Formula, Space group, Method, Remark, Minimum lattice thermal conductivity [W/mK]
Pt₂Se₃, #167, ML-DFT-r2SCAN, "probably metallic, and in good metals electrons carry most of the heat", 0.580